Output of a DFT surrogate for possibly hypothetical materials

Calculations on fluorine incorporated on the oxygen sublattice in Pr₂(HPO₃)₃·H₂O (P2₁/c) with ML-HSE (remark: further charges may be stable; 4f levels left out) yield a donor level (+/0) above Ev of 4.4 eV.
Calculations on MgMnB₄Mo₂ (P2₁/m) with ML-GGA-PBEsol yield a bulk modulus B of 231 GPa.
Calculations on the (11-1) face of SbO(AsO₄) (C2/c) (from the bulk band edges) with ML-r²SCAN yield an IP of 8.7 eV.
Calculations on the (20-21) face of Cr₂GaB (P6₃/mmc) with ML-r²SCAN yield an E_vac − EF of 4.5 eV.
With ML-HSE, we obtain for K₃Al₃Sb₂Te₂H₂ (P-4m2) a predicted band gap Eg of 2.0 eV.
With ML-r²SCAN, we obtain for a neutral vacancy on the tungsten sublattice in WMoC₂ (Pmm2) (at the W-rich extreme) an energy of formation of 5.4 eV.
Calculations on amorphous As88Zn7P5 oxide with ML-r²SCAN+rVV10 (remark: a learned potential made the glass) yield a Young's modulus of 46 GPa.
With ML-r²SCAN, we obtain for the (211) face of LaRhCuZn (F-43m) a surface energy per unit area of 0.8 J/m².
Calculations on KGd₃O₂NI₃ (C2/m) with ML-r²SCAN+rVV10 yield a hole effective mass of 2.6 m_e.
With ML-r²SCAN+rVV10 with HSE06 band edges, we obtain for Im-3m Fe(110) on Fddd Ag2SeO4(011), fit 2 (remark: this method failed a lab check) an n-type Schottky barrier height of 0.2 eV.
Calculations on Au₂In₂SeS₃ (C2) with ML-r²SCAN+rVV10 yield a hole effective mass of 0.9 m_e.
With ML-HSE, we obtain for BaLuScPoO₆ (Pc) a predicted band gap Eg of 3.9 eV.
With ML-r²SCAN+rVV10, we obtain for non-crystalline Se₄₅Sn₄₉Te₆ (remark: a learned potential made the glass) a mass per unit volume of 5.5 g/cm3.
With ML-HSE06 + spin-orbit coupling, we obtain for In0.3125Ga0.6875As0.4375P0.5625/Al0.75Ga0.25As on GaAs0.625Sb0.375(110) (remark: this method failed a lab check) a valence band offset Ev(In₀.₃₁₂₅Ga₀.₆₈₇₅As₀.₄₃₇₅P₀.₅₆₂₅) − Ev(Al₀.₇₅Ga₀.₂₅As) of 0.2 eV.
Calculations on amorphous Bi34Sb20Zr43Se3 with ML-r²SCAN+rVV10 (remark: a learned potential made the glass) yield a mass per unit volume of 8.0 g/cm3.
Calculations on Ga$_2$O$_3$-doped GeO$_2$ glass (3.1 mol% Ga$_2$O$_3$) with ML-r²SCAN with HSE06's shift (remark: a learned potential made the glass; this method failed a lab check) yield a predicted Tauc gap of 4.8 eV.
Calculations on amorphous Ag80Si11Sn9 oxide with ML-r²SCAN+rVV10 (remark: a learned potential made the glass) yield a mass per unit volume of 6.9 g/cm3.
Calculations on the (01-12) face of CO₂ (R-3c) with ML-r²SCAN yield a surface energy per unit area of 0.1 J/m².
With ML-r²SCAN, we obtain for Y10Si2Ge3O25 (P21/c) a static εr of 14.
Calculations on non-crystalline Si₀.₇₉Mg₀.₂₁OxNy (N/(N+O) = 0.37) with ML-r²SCAN+rVV10 (remark: a learned potential made the glass) yield a mass per unit volume of 2.7 g/cm3.
With ML-r²SCAN+U, we obtain for K₃CaNp₂O₉ (P3m1) a predicted band gap Eg of 1.5 eV.
Calculations on Ba₄Ag₃ (C2/m) with ML-r²SCAN yield a G of 8 GPa.
Calculations on a cubic NaF (100)/tetragonal InGaSb₂ (100) [zincblende (110)] stack with ML-r²SCAN+rVV10 with HSE06 band edges yield a valence band offset Ev(NaF) − Ev(InGaSb₂) of -5.3 eV.
Calculations on SrBiS2F (P4/nmm) with ML-r²SCAN+rVV10 (remark: without LO-TO splitting) yield a highest phonon wavenumber at q = 0 (without LO–TO splitting) of 369 cm⁻¹.
With ML-r²SCAN+rVV10, we obtain for bilayer Li₂CrS₄ (remark: this method failed a lab check) a separation energy per unit area of 0.25 J/m².
Calculations on the (221) surface of LiSn2Bi (Fm-3m) with ML-r²SCAN yield an E_vac − EF of 3.9 eV.
With ML-r²SCAN with hybrid band edges, we obtain for an amorphous Hf₀.₈Si₀.₂O₂/GaSb stack (remark: a learned potential made the glass; this method failed a lab check) a CBO (Hf₀.₈Si₀.₂O₂ relative to GaSb) of 2.6 eV.
Calculations on TiY2P2Se2 (P-3m1) with ML-r²SCAN yield a bulk modulus B of 47 GPa.
Calculations on BiOCl monolayer contacted by Pt (110) with ML-r²SCAN+rVV10 with HSE06 band edges (remark: this method failed a lab check) yield an n-type Schottky barrier height of 0.0 eV.
Calculations on Sr₃GeSe₁₀ (P-42₁m) with ML-r²SCAN+rVV10 (remark: without LO-TO splitting) yield a highest phonon wavenumber at q = 0 (without LO–TO splitting) of 299 cm⁻¹.
Calculations on Fm-3m SrF2(110) on P21 Te2O5(10-1) with ML-r²SCAN+rVV10 with HSE06 band edges yield a valence band offset Ev(SrF₂) − Ev(Te₂O₅) of -1.2 eV.
With ML-r²SCAN, we obtain for MnGe₂ (C2/m) an E_f of 0.1 eV atom⁻¹.